Estimates, from a fitted model

ML-estimated cell parameter a [Å]
Re0.25Os0.75 [P63/mmc], 3.070
trigonal GaBiTeS$_6$ [P312], 5.753
cubic ZnBi$_3$ [Fm-3m], 7.02
tetragonal Eu$_{0.98}$LuBi$_{0.02}$I$_2$O$_8$ [I4$_1$/amd], 8.04
cubic Zn$_6$W [Fm-3m], 8.38
cubic AgSnBiSbTe$_5$Pb [Fm-3m], 6.62
hexagonal Er$_{10}$PdAl$_3$ [P6$_3$/mmc], 9.01
hexagonal CdLaPt$_5$ [P6$_3$/mmc], 5.613